Estimates, from a fitted model

Columns: ML-estimated volume per atom [Å³]; ML-estimated modulus of elasticity [GPa]; ML-estimated thermal conductivity κ [W/(m K)]; ML-estimated nanoindentation hardness [GPa]; ML-estimated Debye temperature θ_D [K]
Cs3NbAs2O9: 19.32 41.8 1.28 2.8 236
Pd3Ti8: 16.17 147 13.6 5.6 353
Ho2Mg21B6: 19.05 86 31.2 3.4 437
Li3SeI: 22.5 41.3 1.55 0.9 256
LaSr4Fe3O10: 13.98 139 2.88 5.7 413
Ba3CeO12V3: 16.06 83 1.71 4.4 333
KZnAsO4: 15.78 51 2.24 3.0 311
Sr2CuBrO3: 16.39 102 2.99 3.9 320